Ce15V3Te2O30 [P2]
functional: ML-DFT (r2SCAN)
R at λ = 633 nm: 15.8 %

RhNiSe4 [Ama2]
functional: ML-r²SCAN+rVV10
R at λ = 633 nm: 53.2 %

CaRhSb2 [P4/nmm]
functional: ML-DFT (r2SCAN)
R at λ = 633 nm: 61.8 %

Fe3ZnGe [Pmmn]
functional: ML-DFT (r2SCAN)
R at λ = 633 nm: 56.6 %

Pt12Ni3Co [P4/mmm]
functional: ML-DFT (r2SCAN)
R at λ = 633 nm: 73.5 %

Pr2CaGe2 [I4/m]
functional: ML-DFT (r2SCAN)
R at λ = 633 nm: 46.2 %

Rh5AuIr [Imma]
functional: ML-DFT (r2SCAN)
R at λ = 633 nm: 80.2 %

Pd2V2Ga [P4/mbm]
functional: ML-DFT (r2SCAN)
R at λ = 633 nm: 58.9 %

Zr2Pd3Hg [P4mm]
functional: ML-DFT (r2SCAN)
R at λ = 633 nm: 43.0 %

ScZr [Cmcm]
functional: ML-DFT (r2SCAN)
R at λ = 633 nm: 57.0 %

Sn5Ni7Ba7Ge4S7 [P4/mmm]
functional: ML-DFT (r2SCAN)
R at λ = 633 nm: 43.3 %

Zr3SiN2 [P6_3/mmc]
functional: ML-DFT (r2SCAN)
R at λ = 633 nm: 68.8 %

Pr5Ge3N [P6_3/mcm]
functional: ML-DFT (r2SCAN)
R at λ = 633 nm: 42.9 %

Pt4Ga3MnTiLa [R-3]
functional: ML-DFT (r2SCAN)
R at λ = 633 nm: 52.2 %

Ga2Hf5Si3 [R-3m]
functional: ML-DFT (r2SCAN)
R at λ = 633 nm: 50.4 %

RuBi6FeLa8Sr4 [P2/m]
functional: ML-r²SCAN+rVV10
R at λ = 633 nm: 39.7 %

BiGa6Cd5 [Immm]
functional: ML-DFT (r2SCAN)
R at λ = 633 nm: 82.2 %

In4Pt3Tb [R-3m]
functional: ML-DFT (r2SCAN)
R at λ = 633 nm: 59.0 %

MnBa2H6 [Fm-3m]
functional: ML-DFT (r2SCAN)
R at λ = 633 nm: 13.0 %

Sc2HfBi3 [I4/mmm]
functional: ML-DFT (r2SCAN)
R at λ = 633 nm: 45.7 %

SrPd2Sn2 [C2/m]
functional: ML-DFT (r2SCAN)
R at λ = 633 nm: 58.1 %

Bi4ZrSr3 [Cmmm]
functional: ML-r²SCAN+rVV10
R at λ = 633 nm: 42.3 %

CaRh [I4/m]
functional: ML-DFT (r2SCAN)
R at λ = 633 nm: 49.1 %

GaPtHf2 [Amm2]
functional: ML-DFT (r2SCAN)
R at λ = 633 nm: 52.6 %

GaAg5Pd6 [Immm]
functional: ML-DFT (r2SCAN)
R at λ = 633 nm: 61.7 %

RuHoSi [Pnma]
functional: ML-DFT (r2SCAN)
R at λ = 633 nm: 48.4 %

RhRuNbPt [F-43m]
functional: ML-DFT (r2SCAN)
R at λ = 633 nm: 63.2 %

Rh9Mo3ScMg10Y5 [P-62m]
functional: ML-DFT (r2SCAN)
R at λ = 633 nm: 58.7 %

GaSc2As [Cmcm]
functional: ML-r²SCAN+rVV10
R at λ = 633 nm: 44.4 %

Ca6Ga9SiNi2 [P-6m2]
functional: ML-DFT (r2SCAN)
R at λ = 633 nm: 56.3 %

WTi5Se6 [C2/m]
functional: ML-DFT (r2SCAN)
R at λ = 633 nm: 45.6 %

HfPt6Ti [Amm2]
functional: ML-DFT (r2SCAN)
R at λ = 633 nm: 57.8 %